# Estimates from a network trained on simulations (not simulated directly)

GaLaC3 (space group P6/mmm, #191) by ML-DFT (PBEsol) -> room-temperature resistivity 20.3 micro-ohm cm
Co4GaTa8 (space group C2/m, #12) by ML-r2SCAN meta-GGA -> room-temperature resistivity 105 micro-ohm cm
FeNi3Pd2 (space group C2/m) by ML-r2SCAN meta-GGA -> room-temperature resistivity 4.02 micro-ohm cm
Os2AlMn3Ho4 (space group Pmmm, #47) by ML-r2SCAN meta-GGA -> room-temperature resistivity 110 micro-ohm cm
Ni4Co4Fe (space group P-3m1, #164) by ML-r2SCAN meta-GGA -> room-temperature resistivity 3.20 micro-ohm cm
CoBaTe3 (space group P4mm, #99) by ML-r2SCAN meta-GGA -> room-temperature resistivity 51 micro-ohm cm
IrRhNi2 (space group I-4m2, #119) by ML-r2SCAN meta-GGA -> room-temperature resistivity 14.5 micro-ohm cm
Al3Sc2Dy (space group P6/mmm, #191) by ML-r2SCAN meta-GGA -> room-temperature resistivity 29.8 micro-ohm cm
Cu4BaSb2 (space group R-3m, #166) by ML-DFT (PBEsol) -> room-temperature resistivity 31.6 micro-ohm cm
alpha2-AlTi3 by ML-r2SCAN meta-GGA -> room-temperature resistivity 52 micro-ohm cm
YPd2P2 (space group I4/mmm) by ML-r2SCAN meta-GGA -> room-temperature resistivity 22.6 micro-ohm cm
Ta2IrO6 (space group P4_2/mnm, #136) by ML-r2SCAN meta-GGA -> room-temperature resistivity 56 micro-ohm cm
PdMnSb2 (space group P4/nmm, #129) by ML-r2SCAN meta-GGA -> room-temperature resistivity 34.6 micro-ohm cm
Pt2Ta (space group Immm, #71) by ML-DFT (PBEsol) -> room-temperature resistivity 13.2 micro-ohm cm
Mo4Ta8LiN16 (space group C2, #5) by ML-r2SCAN meta-GGA -> room-temperature resistivity 122 micro-ohm cm
K2CaMgPt20 (space group Pmmm) by ML-r2SCAN meta-GGA -> room-temperature resistivity 22.4 micro-ohm cm
Ba2SrGa (space group Cmcm) by ML-r2SCAN meta-GGA -> room-temperature resistivity 139 micro-ohm cm
RuSnScHfY (space group P2, #3) by ML-r2SCAN meta-GGA -> room-temperature resistivity 92 micro-ohm cm
Ca2AsPo (space group P6_3/mmc, #194) by ML-DFT (PBEsol) -> room-temperature resistivity 42.9 micro-ohm cm
Li4Dy3Sn6Ru6Rh2 (space group I4/mmm) by ML-r2SCAN meta-GGA -> room-temperature resistivity 27.3 micro-ohm cm
ZnMgSr (space group P2_1/c, #14) by ML-r2SCAN meta-GGA -> room-temperature resistivity 40.9 micro-ohm cm
AgPdSr2C2 (space group P-6m2, #187) by ML-r2SCAN meta-GGA -> room-temperature resistivity 11.4 micro-ohm cm
ZnCu3MgSi (space group R3m, #160) by ML-r2SCAN meta-GGA -> room-temperature resistivity 9.1 micro-ohm cm
MnCo2N3 (space group R3m, #160) by ML-r2SCAN meta-GGA -> room-temperature resistivity 41.7 micro-ohm cm